Compound	Space group	Case	Functional	Remark	Result
Li2W5S12	P2	-	ML-HSE06	-	predicted band gap 1.98 eV
monoclinic CdGa4O7	C2/c	-	ML-r2SCAN	-	static permittivity 9.7
rhombohedral Ba4MgTiNb2O12	R-3m	(0001) surface plane, from the bulk band edges	ML-HSE06	-	ionization potential 4.88 eV
monoclinic Rb2ZrBr4F2	C2/m	-	ML-r2SCAN+rVV10	-	hole mass 1.48 m_e
rhombohedral Sc4Pt3Au	R-3m	(0001) surface plane	ML-RPBE	-	adsorption energy of O by RPBE -1.81 eV
KErO2	R3m	-	ML-r2SCAN and HSE06	-	static permittivity 13.1
amorphous Si-Mg-Ti-O (cation ratio Si:Mg:Ti = 79:15:6)	-	-	ML-r2SCAN+rVV10	a learned potential made the glass	density 2.42 g/cm³
monoclinic InSb3S6	P2_1/m	(20-1) surface plane	ML-r2SCAN+rVV10	-	surface energy 0.23 J/m²
LaScO3–BaTiO3 heterointerface grown on SrTiO3(001)	-	-	an ML model of a dielectric-dependent hybrid + spin-orbit coupling	this method failed a lab check	hole barrier from the first layer into the second -0.20 eV
AgCuV2O6	C2/c	-	ML-r2SCAN	-	predicted band gap 1.05 eV
Cmc2_1 Ca3Ti2O7(100) on P-4m2 Ga2AsP(100) [zincblende (110)]	-	-	ML-r2SCAN+rVV10	this method failed a lab check	work of separation 1.03 J/m²
RbFePtF6	P312	-	ML-r2SCAN	-	mean electron mass 36 electron masses
amorphous Si-H-N-O (28 at.% H, 24 at.% N and 15 at.% O, balance Si, 2.539 g/cc)	-	-	ML-r2SCAN	a learned potential made the glass	static dielectric constant 6.26
Ca2Zn2In	Immm	(100) surface	ML-RPBE	-	adsorption energy of CO by RPBE -0.78 eV
LiTaCrB6	P63/mmc	-	ML-HSE06	-	predicted band gap 0.00 eV
monoclinic Al7O2F17	Cc	-	ML-HSE06	-	predicted band gap 7.29 eV